indium niobate (space group Pbcn, orthorhombic), neutral oxygen vacancy (V(O)), O-rich conditions / ML-DFT-r2SCAN / formation energy 4.81 eV
Pb8Se7S (space group P-1), neutral S vacancy, S-rich / ML-r2SCAN+rVV10 / formation energy 2.69 eV
Li2CaSiS4 (space group I-42m), neutral S vacancy, S-rich / ML-r2SCAN+rVV10 / formation energy 3.45 eV
CsPd2Sc2 (space group C2/m, monoclinic), neutral palladium vacancy (V(Pd)), Pd-rich conditions / ML-r2SCAN+rVV10 / formation energy 1.99 eV
barium sulfide (space group Fm-3m, cubic), neutral barium vacancy (V(Ba)), Ba-rich conditions / ML-DFT-r2SCAN / formation energy 7.82 eV
CdO4Sr3 (space group P3m1, trigonal), neutral strontium vacancy (V(Sr)), Sr-rich conditions / ML-DFT-r2SCAN / formation energy 7.97 eV
Ac3AlVCu3Te10 (space group Pm), neutral Ac vacancy, Ac-rich / ML-r2SCAN+rVV10 / formation energy 6.03 eV
NNa (space group Fm-3m, cubic), neutral nitrogen vacancy (V(N)), N-rich conditions / ML-DFT-r2SCAN / formation energy 1.27 eV
LiO4PPb (space group Pna2_1, orthorhombic), neutral phosphorus vacancy (V(P)), P-rich conditions / ML-DFT-r2SCAN / formation energy 12.10 eV
Cd5SeS4 (space group I-4m2), neutral S vacancy, S-rich / ML-DFT-r2SCAN / formation energy 2.93 eV
Ba3Bi2HgO14Sn (space group P-4, tetragonal), neutral oxygen vacancy (V(O)), O-rich conditions / ML-DFT-r2SCAN / formation energy 0.08 eV
CaTiO3 (space group Pnma), neutral O vacancy, O-rich / ML-DFT-r2SCAN / formation energy 5.62 eV
V2RhC (space group P63/mmc), neutral Rh vacancy, Rh-rich / ML-DFT-r2SCAN / formation energy 2.46 eV
strontium magnesium pyrophosphate (space group P-1, triclinic), neutral strontium vacancy (V(Sr)), Sr-rich conditions / ML-DFT-r2SCAN / formation energy 11.93 eV
CN2V6 (space group P4_2/mnm, tetragonal), neutral vanadium vacancy (Vac(V)), V-rich conditions / ML-DFT-r2SCAN / formation energy 2.94 eV
Cs2NiPd29S4 (space group P1), neutral Ni vacancy, Ni-rich / ML-DFT-r2SCAN / formation energy 0.84 eV
Al4AsSb3 (space group P-43m, cubic), neutral antimony vacancy (V(Sb)), Sb-rich conditions / ML-r2SCAN+rVV10 / formation energy 3.98 eV
Ba2CoO6Te (space group Fmm2, orthorhombic), neutral oxygen vacancy (V(O)), O-rich conditions / ML-r2SCAN+U / formation energy 2.94 eV
lead pyrotantalate (space group Cmc2_1, orthorhombic), neutral lead vacancy (V(Pb)), Pb-rich conditions / ML-r2SCAN+U / formation energy 4.74 eV
ZrTa5N10 (space group Amm2), neutral N vacancy, N-rich / ML-DFT-r2SCAN / formation energy -0.65 eV
K3NaO6Rh2 (space group C2/m, monoclinic), neutral potassium vacancy (V(K)), K-rich conditions / ML-DFT-r2SCAN / formation energy 2.79 eV
Cu4Ga2Sr3 (space group C2/m, monoclinic), neutral copper vacancy (V(Cu)), Cu-rich conditions / ML-DFT-r2SCAN / formation energy 0.47 eV
Al3Co (space group P-6m2, hexagonal), neutral aluminum vacancy (V(Al)), Al-rich conditions / ML-DFT-r2SCAN / formation energy 1.41 eV
MgN4Na3YZr (space group Cm, monoclinic), neutral nitrogen vacancy (V(N)), N-rich conditions / ML-DFT-r2SCAN / formation energy 3.36 eV